Compound & Symmetry & Functional & Permittivity at 633 nm (ε1) \\
\hline
SrY6Mg6 & I222 & ML-r²SCAN & -5.1 \\
Zn2Rh2Y3Ge4 & Immm & ML-r²SCAN & 4.8 \\
CoAg2Zn & Fm-3m & ML-r²SCAN & -13.9 \\
Sc2Pt3Zn4 & C2/m & ML-r²SCAN & -3.1 \\
La12Mg3Sc8Zn24Ga & R3m & ML-r²SCAN & -6.4 \\
Pd3B20 & Cmmm & ML-r²SCAN & 4.4 \\
Ag3Ca & I4/m & ML-r²SCAN & -14.6 \\
Ca6Cu2Si7 & C2/m & ML-r²SCAN & 7.2 \\
Sn3Pd7 & C2/m & ML-r²SCAN & -6.5 \\
ZnCrNbTa & P4mm & ML-r²SCAN & 6.6 \\
Ga2PdIrLa & P4/nmm & ML-r²SCAN & -2.9 \\
Ga2In2Ti5 & C2/m & ML-r²SCAN & 2.0 \\